Neither calculated nor measured, every value below is a machine-learned model's estimate of what the named method would find. Some random noise has been added.

Within ML-HSE06, the association energy (energy released on pairing, with all species neutral) for the Cl_i defect directly beside an extra Zr atom between lattice sites in Ga2O3 comes to about 3.34 eV.
ML-HSE06 | the nearest-neighbour pair of one Si atom in place of a host Ga atom and the Ru_Ga substitutional defect in GaAs | binding energy (separated minus paired, all defects neutral) | 0.29 eV
We report the ML-HSE06 association energy (energy released on pairing, with all species neutral) for the nearest-neighbour configuration of an interstitial Ta atom and substitutional Sb on the C site in 3C-SiC as 0.4 eV.
For the pair binding energy for an extra Cl atom between lattice sites adjacent to interstitial Ta in zinc-blende InP (remark: all defects neutral), the ML-HSE06 value is 1.2 eV.
In the ML-HSE06 description of HfSiO4 with a vacancy left by a missing Si atom sitting right next to substitutional Mn on the Si site, the neutral-state binding energy is about 0.8 eV.
